{"formula": "Hf2La2O5S2", "sg": "I4/mmm, #139", "xc": "ML-HSE", "predicted least direct gap with spin-orbit coupling [eV]": 3.4}